These calculated values have been blurred a little, so none is exact

An Al–Ti defect pair (Al_Hf–Ti_Hf) in ferroelectric orthorhombic hafnium oxide was studied in approximate HSE06, where its binding energy (positive if they attract) (Al_Hf(-1) + Ti_Hf(-1) → Al_Hf–Ti_Hf(-2)) equals -0.31 eV.